{"compound": "ZnBe₂N₂(101) slab", "space_group": "I4/mmm, No. 139", "system": "from the bulk band edges", "method": "ML-DFT-r2SCAN", "ionization potential [eV]": 4.89}
{"compound": "KTlYInSe₄(001) slab", "space_group": "P2/m, No. 10", "system": "from the bulk band edges", "method": "ML-DFT-HSE06", "ionization potential [eV]": 3.50}
{"compound": "Mn₆Be₇As₂S₁₀(201) slab", "space_group": "Cc, No. 9", "system": "from the bulk band edges", "method": "ML-r2SCAN+rVV10", "ionization potential [eV]": 5.54}
{"compound": "Bi₂TeSe₂(011̄8) slab", "space_group": "R3̄m, No. 166", "system": "from the bulk band edges", "method": "ML-r2SCAN+rVV10", "ionization potential [eV]": 5.28}